Wherever a method is named below, the value is a machine-learned estimate of what it would give, not a calculation or measurement. Some random noise has been added.

The relaxed separation work (lower of the values for leaving the impurity on the film or on the substrate) that ML-estimated DFT-r2SCAN assigns to Ag(111) bonded to B-terminated TiB2(0001) (aluminium diboride structure) with 0.14 ML of chlorine in between (remark: not checked against measurements) is 1.19 J m⁻².
The ML-estimated r²SCAN+rVV10 data give the relaxed adhesion energy (work per area to split the interface, minimized over which surface keeps the impurity) for a film of Mo(110) on ZrO2(001) (tetragonal zirconia structure) with an amount of fluorine equivalent to 1/2 ML at the interface (remark: this method failed a lab check: a work of adhesion's change between two substrates) as about 2.0 J m⁻².
Checked the ML-estimated DFT-r2SCAN relaxed separation work (lower of the values for leaving the impurity on the film or on the substrate) for the Sn(100)/Li3PO4(110) (lithiophosphate structure) junction incorporating an amount of magnesium equivalent to 0.83 ML (remark: not checked against measurements) and got 0.5 J m⁻².
Estimated relaxed interfacial work of separation for an interface holding sulfur at a coverage of 0.89 ML between Pd(001) and Y2SiO5(-111) (X2 oxyorthosilicate structure) (remark: this method failed a lab check: a work of adhesion's change between two substrates) (ML-estimated r²SCAN+rVV10): about 0.5 J m⁻².
The ML-estimated DFT-r2SCAN number for the relaxed separation work of an interface holding 13.5 boron atoms per square nanometre between Re(0001) and WO3(010) (monoclinic tungsten trioxide structure) (remark: not checked against measurements) is 0.6 J m⁻².
For Ni(111)/VN(110) (rock salt structure) with hydrogen at a dose of 5.1e14 cm^-2 between film and substrate (remark: not checked against measurements), the interfacial work of separation at the ML-estimated DFT-r2SCAN level of theory is about 2.6 J m⁻².
In this work, the relaxed adhesion energy (work per area to split the interface, minimized over which surface keeps the impurity) for the Al(111)/HfSi2(111) (C49 structure) interface after the addition of nitrogen impurities at 1.1e15 cm⁻² (remark: not checked against measurements) at the ML-estimated DFT-r2SCAN level is 1.4 J m⁻².
Result for a film of Tl(0001) on LiTaO3(10-10) (lithium niobate structure) with fluorine at an areal density of 12.1 nm^-2 at the interface (remark: this method failed a lab check: a work of adhesion's change between two substrates), ML-estimated r²SCAN+rVV10 level, relaxed work of separation: 0.8 J m⁻².
For O-terminated PtCoO2(0001) (delafossite structure) coated with Ir(111), with 12.5 atoms of sulfur per square nanometre at the boundary (remark: this method has passed no lab check, and failed one on pairs that react), we find the ML-estimated r²SCAN+rVV10 relaxed separation work (lower of the values for leaving the impurity on the film or on the substrate) to be 0.62 J m⁻².
ML-estimated r²SCAN+rVV10 film-substrate work of separation (including relaxation, with the impurity remaining on the surface where it is more stable) for the Pd(111)/SnO2(110) (rutile structure) junction incorporating fluorine at a dose of 6.2e14 cm^-2 (remark: this method failed a lab check: a work of adhesion's change between two substrates): 2.0 J m⁻².
Modelling CuZn(110) bonded to La2O3(0001) (A-type sesquioxide structure) with oxygen at a dose of 5.3e14 cm^-2 in between (remark: this method failed a lab check: a work of adhesion's change between two substrates) with ML-estimated r²SCAN+rVV10, one finds that the work of adhesion (energy per area to part the interface into relaxed surfaces, leaving the impurity where the energy is lower) is 1.4 J m⁻².
We report the ML-estimated DFT-r2SCAN interfacial work of separation for the Pd(111)/TiN(110) (rock salt structure) boundary decorated with magnesium at a coverage of 0.54 ML (remark: not checked against measurements) as 3.08 J m⁻².
Property: impurity-modified work of separation; system: Cu(111) on VB(101) (CrB structure) with chlorine at a coverage of 3/4 ML between them (remark: not checked against measurements); ML-estimated DFT-r2SCAN value: 1.5 J m⁻².
